Ca₈Ge₇PO₂₄ (space group P-1, triclinic) was studied in ML-r2SCAN, where its rigidity modulus equals 107 GPa.

Within ML-HSE06, Ga₄AuCu₃Te₈ (space group P1, triclinic) is found to have a predicted band gap of 1.09 eV.